Learned estimates of DFT results for materials that may not exist

C7H8ZnTiN2O2 (space group P-1) | ML-HSE | estimated band gap: 3.82 eV